Predictions of a model fitted to DFT for materials that may not exist (not first-principles results)

We ran an ML model of a dielectric-dependent hybrid + spin-orbit coupling on the LaScO3/PbTiO3 heterojunction on a (001) La0.5Bi0.5ScO3 substrate (remark: this method failed a lab check) and found that its barrier height for electrons going from the first layer to the second layer is -2.8 eV.
We ran an ML model of a dielectric-dependent hybrid + spin-orbit coupling on the NaSbO3/PbHfO3 heterojunction on a (001) YSc0.25In0.75O3 substrate (remark: this method failed a lab check) and found that its barrier height for electrons going from the first layer to the second layer is 1.8 eV.
When β-Al0.75In0.25GaO3/β-Al0.75In0.5Ga0.75O3 on β-Ga2O3(010) is calculated with an ML model of a dielectric-dependent hybrid + spin-orbit coupling (remark: this method failed a lab check), the barrier height for electrons going from the first layer to the second layer is -0.6 eV.
When the β-Ga2O3/β-In0.5Al0.5GaO3 heterojunction on a (010) β-Al0.5Ga1.5O3 substrate is calculated with an ML model of a dielectric-dependent hybrid + spin-orbit coupling (remark: this method failed a lab check), the barrier height for electrons going from the first layer to the second layer is -0.2 eV.
When the KNbO3/AgSbO3 heterojunction on a (001) K0.5Ag0.5TaO3 substrate is calculated with an ML model of a dielectric-dependent hybrid + spin-orbit coupling (remark: this method failed a lab check), the barrier height for electrons going from the first layer to the second layer is -1.4 eV.
We ran an ML model of a dielectric-dependent hybrid + spin-orbit coupling on the Bi0.5La0.5ScO3/BaSn0.5Hf0.5O3 heterojunction on a (001) BaTi0.25Ge0.75O3 substrate (remark: this method failed a lab check) and found that its barrier height for electrons going from the first layer to the second layer is 1.6 eV.
When Ca0.5Pb0.5HfO3/K0.5Ag0.5Ta0.5Nb0.5O3 on SrHfO3(001) is calculated with an ML model of a dielectric-dependent hybrid + spin-orbit coupling (remark: this method failed a lab check), the barrier height for electrons going from the first layer to the second layer is -2.0 eV.
We ran an ML model of a dielectric-dependent hybrid + spin-orbit coupling on the β-Al0.25In0.5Ga1.25O3/β-Al1.5In0.25Ga0.25O3 heterojunction on a (001) β-Al0.75Ga1.25O3 substrate (remark: this method failed a lab check) and found that its barrier height for electrons going from the first layer to the second layer is 1.1 eV.
When NaSbO3/PbHfO3 on SrTiO3(001) is calculated with an ML model of a dielectric-dependent hybrid + spin-orbit coupling (remark: this method failed a lab check), the barrier height for electrons going from the first layer to the second layer is 1.5 eV.
When the PbGe0.75Ti0.25O3/Bi0.5La0.5AlO3 heterojunction on a (001) GdScO3 substrate is calculated with an ML model of a dielectric-dependent hybrid + spin-orbit coupling (remark: this method failed a lab check), the barrier height for electrons going from the first layer to the second layer is 0.9 eV.
When the La0.5Bi0.5Ga0.75Sc0.25O3/LaScO3 heterojunction on a (001) BaTiO3 substrate is calculated with an ML model of a dielectric-dependent hybrid + spin-orbit coupling (remark: this method failed a lab check), the barrier height for electrons going from the first layer to the second layer is 1.5 eV.
When β-AlIn0.25Ga0.75O3/β-Al1.25In0.25Ga0.5O3 on β-Ga2O3(−201) is calculated with an ML model of a dielectric-dependent hybrid + spin-orbit coupling (remark: this method failed a lab check), the barrier height for electrons going from the first layer to the second layer is 0.1 eV.
We ran an ML model of a dielectric-dependent hybrid + spin-orbit coupling on the SrTi0.75Sn0.25O3/BaTiO3 heterojunction on a (001) AgTaO3 substrate (remark: this method failed a lab check) and found that its barrier height for electrons going from the first layer to the second layer is -0.2 eV.
We ran an ML model of a dielectric-dependent hybrid + spin-orbit coupling on β-Al0.75Ga1.25O3/β-Al0.75In0.5Ga0.75O3 on β-Al0.75Ga1.25O3(001) (remark: this method failed a lab check) and found that its barrier height for electrons going from the first layer to the second layer is -0.7 eV.
When the NaSb0.75Ta0.25O3/AgSb0.25Ta0.75O3 heterojunction on a (001) SrTiO3 substrate is calculated with an ML model of a dielectric-dependent hybrid + spin-orbit coupling (remark: this method failed a lab check), the barrier height for electrons going from the first layer to the second layer is 0.2 eV.
We ran an ML model of a dielectric-dependent hybrid + spin-orbit coupling on the KNb0.25Ta0.75O3/SrTi0.75Zr0.25O3 heterojunction on a (001) NdScO3 substrate (remark: this method failed a lab check) and found that its barrier height for electrons going from the first layer to the second layer is 0.3 eV.
We ran an ML model of a dielectric-dependent hybrid + spin-orbit coupling on the NaSbO3/BaTiO3 heterojunction on a (001) CaZr0.5Ge0.5O3 substrate (remark: this method failed a lab check) and found that its barrier height for electrons going from the first layer to the second layer is 0.9 eV.
When the CaGe0.5Sn0.5O3/PbTiO3 heterojunction on a (001) SrSnO3 substrate is calculated with an ML model of a dielectric-dependent hybrid + spin-orbit coupling (remark: this method failed a lab check), the barrier height for electrons going from the first layer to the second layer is -0.1 eV.
When the PbTiO3/PbSnO3 heterojunction on a (001) BaSnO3 substrate is calculated with an ML model of a dielectric-dependent hybrid + spin-orbit coupling (remark: this method failed a lab check), the barrier height for electrons going from the first layer to the second layer is 0.2 eV.
When the β-In2O3/β-In0.5Al0.5GaO3 heterojunction on a (−201) β-In0.5Ga1.5O3 substrate is calculated with an ML model of a dielectric-dependent hybrid + spin-orbit coupling (remark: this method failed a lab check), the barrier height for electrons going from the first layer to the second layer is 0.9 eV.
When the β-Ga0.75Al1.25O3/β-In0.25Al0.75GaO3 heterojunction on a (001) β-Al0.5Ga1.5O3 substrate is calculated with an ML model of a dielectric-dependent hybrid + spin-orbit coupling (remark: this method failed a lab check), the barrier height for electrons going from the first layer to the second layer is -0.7 eV.
When the β-Ga1.25Al0.75O3/β-AlGaO3 heterojunction on a (010) β-Al0.75Ga1.25O3 substrate is calculated with an ML model of a dielectric-dependent hybrid + spin-orbit coupling (remark: this method failed a lab check), the barrier height for electrons going from the first layer to the second layer is 0.3 eV.
When the β-Ga0.75Al1.25O3/β-Al0.5In0.25Ga1.25O3 heterojunction on a (001) β-Ga2O3 substrate is calculated with an ML model of a dielectric-dependent hybrid + spin-orbit coupling (remark: this method failed a lab check), the barrier height for electrons going from the first layer to the second layer is -0.9 eV.
We ran an ML model of a dielectric-dependent hybrid + spin-orbit coupling on β-AlGaO3/β-Al0.25In0.25Ga1.5O3 on β-Ga2O3(001) (remark: this method failed a lab check) and found that its barrier height for electrons going from the first layer to the second layer is -0.9 eV.